Estimated by a model fitted to DFT

ML-predicted HSE06 run on α-Al2O3, strontium on the aluminum site beside carbon in place of one oxygen atom finished: binding energy (positive if they attract) (C_O(-2) + Sr_Al(-1) → C_O–Sr_Al(-3)) = -0.58 eV
ML-predicted HSE06 run on wurtzite AlN, complex of Mg occupying one Al site and the Te_N substitutional defect at nearest-neighbour separation finished: charge-conserving binding energy for Mg_Al(0) + Te_N(+2) → Mg_Al–Te_N(+2) = 2.03 eV
surrogate HSE06 run on silicon, Li_i-N_i pair finished: energy released by the reaction Li_i(+1) + N_i(-1) → Li_i–N_i(0) = 1.37 eV
surrogate DFT-HSE06 run on 4H-SiC (P6₃mc, hexagonal), vanadium-for-carbon substitution adjacent to a carbon interstitial finished: Eb for EF at the VBM (energy cost of separating the pair) = 0.35 eV
ML-predicted HSE06 run on molybdenite (MoS2) (P63/mmc), Ca_Mo-S_i complex finished: stabilization energy of the pair in Ca_Mo(0) + S_i(+2) → Ca_Mo–S_i(+2) = 1.98 eV
estimated HSE06 run on HfZrO4 (Pc), one La atom in place of a host Zr atom with Ga substituting for Zr as its nearest neighbour, an ordered alloy finished: pair binding energy at total charge -2 = 0.13 eV
ML-predicted HSE06 run on monoclinic HfO2 (P21/c), N on O's site next to interstitial vanadium (V, which isn't a vacancy) finished: pair binding energy (N_O⁻¹ + vanadiumᵢ⁰ -> (N_O–vanadiumᵢ)⁻¹, isolated defects minus complex) = 0.26 eV
estimated HSE06 run on monoclinic ZrO2, N on the O sublattice with one Na atom in place of a host Zr atom as its nearest neighbour finished: charge-neutral pair binding energy = 4.74 eV
ML-predicted HSE06 run on crystalline InGaZnO4, with Ga and Zn ordered in rows, complex of a Co interstitial and an extra, interstitial K atom finished: binding energy (Fermi level at mid-gap) = -0.6 eV
ML-estimated HSE06 run on SiGe, ordered as zinc blende (the real alloy is random), Ga substituting for Si with one C atom in an interstitial position as its nearest neighbour finished: energy lowering upon pairing, Ga_Si(-1) + C_i(+1) + h⁺ → Ga_Si–C_i(+1) = 0.63 eV
ML-estimated HSE06 run on 2H-WS2 (P63/mmc), extra, interstitial K atom beside interstitial H finished: Fermi-level-dependent binding energy at the conduction band's bottom = 0.94 eV
ML-predicted HSE06 run on zinc-blende CdTe (F-43m), first-neighbour pair formed by one I atom in place of a host Te atom and one In atom in place of a host Cd atom finished: neutral binding energy = -0.05 eV
ML-predicted HSE06 run on rutile GeO2 (P42/mnm), Mg atom occupying a Ge site beside a Cu_Ge substitution finished: pair binding energy (Cu_Ge(0) + Mg_Ge(-1) → Cu_Ge–Mg_Ge(-1)) = 1.14 eV
ML-HSE06 run on low quartz (SiO2), Na on Si's site next to Zn on Si's site finished: energy released by the reaction Na_Si(-2) + Zn_Si(-2) → Na_Si–Zn_Si(-4) = -1.53 eV
ML-estimated HSE06 run on monoclinic Ga2O3, substitutional Ca on the Ga site paired with the Si-on-Ga substitution at nearest-neighbour distance finished: complex binding energy with E_F at the conduction band's bottom = 0.56 eV
estimated HSE06 run on germanium, P_Ge-Te_Ge pair finished: fixed-charge binding energy for P_Ge(+1) + Te_Ge(+2) + e⁻ → P_Ge–Te_Ge(+2) = -0.26 eV